# Properties predicted by machine learning for known or invented materials

ML-hybrid DFT (HSE06) run on ZrHfMg2O6 (C2) finished: predicted electronic band gap = 6.13 eV
ML-hybrid DFT (HSE06) run on SrNiRuGe2 (I-4m2) finished: predicted electronic band gap = 0.00 eV
ML-DFT (r2SCAN) run on TiO2 (101) surface (P41212) finished: ionisation energy = 7.72 eV
ML-r²SCAN+rVV10 run on amorphous Al73Hf15Zr12 oxide (remark: a learned potential made the glass) finished: formation energy relative to the pure elements = -3.37 eV atom⁻¹